Approximate values from a learned model for possibly hypothetical materials (not calculations).

Formula, Space group, Case, Functional, Remark, Formation energy ΔE_f with the Fermi level at the center of the bandgap [eV]
YZnInTe3, Cmcm, "In antisite on the Y site (In_Y), defect formation energy minimized over growth conditions", ML-r2SCAN+rVV10 with HSE06 band edges, further charges may be stable, 0.13
WMoO6, Amm2, "F replacing O (F_O), defect formation energy minimized over growth conditions", ML-r2SCAN with HSE06 band edges, further charges may be stable, -1.01